Machine-learning estimates, not calculations

We ran estimated r2SCAN+rVV10 on the Tm(0001) [P6$_3$/mmc]/ZrW$_2$(111) [Fd$\bar{3}$m] interface and found that its separation work is 3.91 J m-2.